Within ML-r2SCAN, CrAlH2N3 (space group C2/c) is found to have an optical dielectric constant of 7.69.
AgGe3P3 (space group Pmc2_1) was studied in ML-r2SCAN, where its ion-clamped dielectric constant (r²SCAN) equals 12.8.